- I4/mmm Ba2HfS4(110) on Fm-3m Mg2Sn(110): ML-r2SCAN+rVV10 with HSE06 band edges valence offset (film less substrate) -2.28 eV
- Cs(NH3)2Br [C2/c]: ML-r2SCAN+rVV10 hole mass 5.5 m_e
- VNb$_5$S$_8$(120) slab [P-4]: ML-r²SCAN surface energy 0.93 J/m2
- tetragonal CuInSe$_2$(110) covered by cubic ZrW$_2$(110): ML-r2SCAN+rVV10 with HSE06 band edges (remark: this method failed a lab check) electron barrier -0.12 eV
- a-La$_{0.46}$Ta$_{0.44}$Ti$_{0.1}$O$_x$: ML-r2SCAN+rVV10 (remark: a learned potential made the glass) density 6.93 g/cm³
- Cu2MgSiS4 [Pna21]: ML-r2SCAN+rVV10 hole mass 1.64 m_e
- Y3Pt8Ag [R3m], (10-14) surface: ML-GGA-PBEsol surface energy 1.77 J/m2
- Y$_3$Sc$_3$V$_7$Fe$_7$ [P-3m1]: ML-r²SCAN shear modulus 41.7 GPa
- InAlP (62.5% In)/AlAs on a (001) InP substrate: ML-HSE06+SOC (remark: this method failed a lab check) electron barrier from the first layer into the second -0.16 eV
- trigonal MgO$_2$H$_2$(0001) covered by tetragonal TiAl$_3$(112): ML-r2SCAN+rVV10 with HSE06 band edges (remark: this method failed a lab check) electron barrier 4.19 eV
- KAcSe$_2$ [R-3m], Ac$_\text{K}$, in the growth that favours it most: ML-r2SCAN+rVV10 with HSE06 band edges (remark: further charges may be stable) formation energy with Fermi level in mid gap -1.44 eV
- Be$_2$Al$_3$PN$_6$ [P31m]: ML-G0W0 with spin-orbit coupling predicted band gap 6.67 eV
- ordered AlSb$_{0.5}$As$_{0.5}$(110) slab [Pmn2$_1$]: ML-r2SCAN+rVV10 ionization energy 5.28 eV
- Cu$_2$HgGeSeS$_3$(010) slab [Cm], from the bulk band edges: ML-r²SCAN ionization energy 5.57 eV
- PbP2O6 [Cmcm]: ML-r2SCAN and HSE06 static permittivity 13.7
- SiAs4Se8 [F-43m], Al on Si's site: ML-r2SCAN+rVV10 with HSE06 band edges (remark: further charges may be stable) transition level above valence band (0/-1) 0.00 eV